Surrogate-model predictions

Q: What does ML-predicted HSE give for a defect pair of interstitial sodium and interstitial sodium in zinc-blende SiGe (F-43m) (an ordered alloy)?
A: The E<sub>b</sub> for neutral defects (positive if bound) is 0.04 eV.

Task: estimate the estimated r²SCAN result for palladium interstitial migration in rhombohedral lanthanum aluminate (R-3c) (charge state 0).
Answer: migration barrier 1.16 eV

Task: estimate the ML-estimated HSE result for a defect pair of germanium incorporated on the zirconium sublattice and tungsten incorporated on the hafnium sublattice in HZO (Pc) (an ordered alloy) (remark: shallow levels aren't counted).
Answer: ε(-2/-3) − E<sub>v</sub> 4.97 eV

Task: estimate the estimated HSE result for a defect pair of arsenic incorporated on the carbon sublattice and vanadium incorporated on the silicon sublattice in 3C-silicon carbide (F-43m).
Answer: E<sub>b</sub> for (As<sub>C</sub>–vanadium<sub>Si</sub>)<sup>×</sup> from As<sub>C</sub><sup>•</sup> + vanadium<sub>Si</sub>′ (positive if bound) 1.21 eV

Q: What does surrogate HSE give for a defect pair of a germanium substitutional and a vanadium substitutional in carbon (Fd-3m)?
A: The E<sub>b</sub> for (Ge<sub>C</sub>–vanadium<sub>C</sub>)′ from Ge<sub>C</sub><sup>×</sup> + vanadium<sub>C</sub>′ (positive if bound) is -0.97 eV.

Task: estimate the estimated HSE result for a defect pair of interstitial chromium and interstitial hydrogen in silicon-I.
Answer: E<sub>b</sub> for neutral defects (positive if bound) 2.1 eV

Q: What does surrogate r²SCAN give for calcium interstitial migration in zinc-blende gallium antimonide (F-43m) (charge state +2)?
A: The migration barrier is 1.31 eV.

Task: estimate the ML-predicted HSE result for Te migration by the vacancy mechanism in TiO2 (P42/mnm) (rutile, on O's site, paired with a vacancy of O, charge +2).
Answer: migration barrier 2.17 eV

Q: What does ML-HSE give for a defect pair of carbon incorporated on the oxygen sublattice and interstitial sodium in baddeleyite-type hafnium oxide?
A: The E<sub>b</sub> for (C<sub>O</sub>–Na<sub>i</sub>)<sup>×</sup> from C<sub>O</sub>′ + Na<sub>i</sub><sup>•</sup> (positive if bound) is 0.61 eV.

Q: What does estimated HSE give for a defect pair of arsenic incorporated on the oxygen sublattice and interstitial sodium in tetragonal germanium dioxide?
A: The E<sub>b</sub> for (As<sub>O</sub>–Na<sub>i</sub>)<sup>••••••</sup> from As<sub>O</sub><sup>•••••</sup> + Na<sub>i</sub><sup>•</sup> (positive if bound) is -1.16 eV.

Q: What does surrogate HSE give for a defect pair of hafnium incorporated on the magnesium sublattice and niobium incorporated on the magnesium sublattice in rock-salt magnesium oxide (remark: shallow levels aren't counted)?
A: The ε(+2/+1) − E<sub>v</sub> is 4.91 eV.

Task: estimate the estimated HSE result for a defect pair of a gallium vacancy defect and an indium vacancy defect in IGZO (P2/m) (an ordered alloy).
Answer: E<sub>b</sub> for neutral defects (positive if bound) 1.03 eV

Task: estimate the ML-predicted HSE result for In on W's site next to Mo on W's site in 2H-WS2 (P63/mmc) (remark: shallow levels aren't counted).
Answer: ε(-1/-2) − E<sub>v</sub> 0.51 eV

Q: What does ML-estimated HSE give for a defect pair of silicon incorporated on the aluminum sublattice and an aluminum self-interstitial in 2H-aluminum nitride?
A: The E<sub>b</sub> for (Si<sub>Al</sub>–Al<sub>i</sub>)′′ from Si<sub>Al</sub>′ + Al<sub>i</sub>′ (positive if bound) is 2.39 eV.

Q: What does ML-predicted HSE give for P on Al's site next to S on As's site in zinc-blende AlAs (F-43m)?
A: The E<sub>b</sub> for Fermi energy at the valence band edge (positive if bound) is -1.29 eV.

Task: estimate the ML-predicted HSE result for O on As's site next to interstitial Cr in zinc-blende GaAs (F-43m).
Answer: E<sub>b</sub> for (O<sub>As</sub>–Cr<sub>i</sub>)′ from O<sub>As</sub>′ + Cr<sub>i</sub><sup>×</sup> (positive if bound) 0.91 eV